Estimated by a model fitted to DFT

| crystal | theory | remark | work of separation [J m-2] |
|---|---|---|---|
| Cr(100) [Im-3m] grown on GaGeTe(0001) [R-3m] | surrogate r2SCAN+rVV10 | this method failed a lab check: work of separation | 0.78 |
| Ta2N(10-10) [P-31m] grown on ZnPdF6(01-12) [R-3] | surrogate r2SCAN+rVV10 | this method failed a lab check: work of separation | 5.72 |